Estimated by a model fitted to DFT

Formula  Functional  Remark  Result
SrHg(110) (Pm-3m) on a Ti(10-10) (P6_3/mmc) substrate  ML-r2SCAN+rVV10  -  interface separation energy 2.05 J m-2
CuInSe2(101) (I-42d) on a MgAl2C2(10-11) (P-3m1) substrate  ML-r2SCAN+rVV10  -  interface separation energy 0.85 J m-2
Cmcm YGe(010) on P-4m2 InGaAs2(001) [zincblende (100)]  ML-r2SCAN+rVV10  this method failed a lab check: work of separation  interface separation energy 1.87 J m-2
Y2BiO2(103) (I4/mmm) on a Sr2NI(10-14) (R-3m) substrate  ML-r2SCAN+rVV10  this method failed a lab check: work of separation  interface separation energy 1.08 J m-2
P213 ZrOS(110) on Pnma CaSnO3(001)  ML-r2SCAN+rVV10  -  interface separation energy 1.74 J m-2
Ho(10-10) (P6_3/mmc) on a CaBr2(010) (Pnnm) substrate  ML-r2SCAN+rVV10  this method failed a lab check: work of separation  interface separation energy 0.58 J m-2
ZrN(100) (Fm-3m) on a Mg(0001) (P6_3/mmc) substrate  ML-r2SCAN+rVV10  -  interface separation energy 1.3 J m-2
Ba3Nb2O8(0001) (R-3m) on a Ba5Ta4O15(0001) (P-3m1) substrate  ML-r2SCAN+rVV10  -  interface separation energy 1.61 J m-2
CuPd(110)/O-terminated PtCoO2(0001)  ML-r2SCAN+rVV10  this method has passed no lab check, and failed one on pairs that react  work of interfacial separation per unit area 2.84 J m-2
P42/mnm V8N(110) on P-4m2 InGaSb2(112) [zincblende (110)]  ML-r2SCAN+rVV10  this method failed a lab check: work of separation  interface separation energy 2.8 J m-2
Ti8C5(01-15) (R-3m) on a Mg(10-10) (P6_3/mmc) substrate  ML-r2SCAN+rVV10  -  interface separation energy 2.49 J m-2
CaI2(0001) (P-3m1) on a TiO2(100) (P4_2/mnm) substrate  ML-r2SCAN+rVV10  -  interface separation energy 0.17 J m-2
Sr(10-11) (P6_3/mmc) on a LaCuOSe(100) (P4/nmm) substrate  ML-r2SCAN+rVV10  this method failed a lab check: work of separation  interface separation energy 1.12 J m-2
PtTe2(0001) (P-3m1) on a Cu(100) (Fm-3m) substrate  ML-r2SCAN+rVV10  -  interface separation energy 1.49 J m-2
CaSe(100) (Fm-3m) on a CdSe(10-10) (P6_3mc) substrate  ML-r2SCAN+rVV10  -  interface separation energy 0.44 J m-2
ZrTe(11-20) (P-6m2) on a Ni3B(001) (Pnma) substrate  ML-r2SCAN+rVV10  -  interface separation energy 2.81 J m-2
Y4C5(010) (Pbam) on a PrMg(100) (Pm-3m) substrate  ML-r2SCAN+rVV10  -  interface separation energy 2.18 J m-2
Nb(110) (Im-3m) on a Ni3Sn4(001) (C2/m) substrate  ML-r2SCAN+rVV10  -  interface separation energy 3.25 J m-2
TiSi2(111) (Fddd) on a LaGa2(0001) (P6/mmm) substrate  ML-r2SCAN+rVV10  -  interface separation energy 2.6 J m-2
P6/mmm YSi2(10-10) on P4/mbm KAlF4(001)  ML-r2SCAN+rVV10  this method failed a lab check: work of separation  interface separation energy 0.14 J m-2
Ag(111) (Fm-3m) on a Mg2Ge(111) (Fm-3m) substrate  ML-r2SCAN+rVV10  this method failed a lab check: work of separation  interface separation energy 1.24 J m-2
Ga(100) (Cmce) on a Li2ZrF6(10-10) (P-31m) substrate  ML-r2SCAN+rVV10  this method failed a lab check: work of separation  interface separation energy 0.27 J m-2
TiN(100) (Fm-3m) on a PdTe(0001) (P6_3/mmc) substrate  ML-r2SCAN+rVV10  -  interface separation energy 1.59 J m-2
P63/mmc Pm(0001) on P42/mnm CrO2(110)  ML-r2SCAN+rVV10  -  interface separation energy 3.83 J m-2